Task: estimate the ML-r2SCAN result for Al₃C₃In (space group P6₃/mmc, no. 194).
Answer: c-axis hole mass mh,c 0.91 m₀

Task: estimate the ML-r2SCAN result for AlF₅Sn (space group Immm, no. 71).
Answer: c-axis hole mass mh,c 4.5 m₀

Q: What does ML-r2SCAN give for LiNdSiO4 (space group Pnma)?
A: The c-axis hole mass mh,c is 4.2 m₀.

Task: estimate the ML-r2SCAN+rVV10 result for Ca₂Cl₆Pb (space group P-31m, no. 162).
Answer: c-axis hole mass mh,c 0.88 m₀

Task: estimate the ML-r2SCAN+rVV10 result for BrGeH₂ITl₂ (space group I4mm, no. 107).
Answer: c-axis hole mass mh,c 0.99 m₀

Q: What does ML-r2SCAN+rVV10 give for Al₂HgS₄ (space group P-42c, no. 112)?
A: The c-axis hole mass mh,c is 2.49 m₀.

Task: estimate the ML-r2SCAN+U+rVV10 result for Cl₆GaInU (space group P-31c, no. 163).
Answer: c-axis hole mass mh,c 2.03 m₀

Q: What does ML-r2SCAN give for AgGdOS (space group R-3m, no. 166)?
A: The c-axis hole mass mh,c is 3.7 m₀.

Task: estimate the ML-r2SCAN+rVV10 result for AuSe₂TlZn (space group Cmme, no. 67).
Answer: c-axis hole mass mh,c 0.87 m₀

Task: estimate the ML-r2SCAN+U result for K₃O₉U₂Zr (space group P3m1, no. 156).
Answer: c-axis hole mass mh,c 26.2 m₀

Q: What does ML-r2SCAN give for I₃NNa₆ (space group I4/m, no. 87)?
A: The c-axis hole mass mh,c is 10.7 m₀.

Task: estimate the ML-r2SCAN+U result for TcNpCl6 (space group R-3).
Answer: c-axis hole mass mh,c 8.1 m₀

Q: What does ML-r2SCAN give for Na₂O₁₂SrV₄ (space group P4/nbm, no. 125)?
A: The c-axis hole mass mh,c is 6.7 m₀.

Task: estimate the ML-r2SCAN+rVV10 result for Dy₂H₄S (space group R-3m, no. 166).
Answer: c-axis hole mass mh,c 1.70 m₀

Task: estimate the ML-r2SCAN+rVV10 result for Ca₃PbSe₄ (space group Pmmm, no. 47).
Answer: c-axis hole mass mh,c 0.99 m₀

Q: What does ML-r2SCAN give for CuTiO3 (space group P1)?
A: The c-axis hole mass mh,c is 4.1 m₀.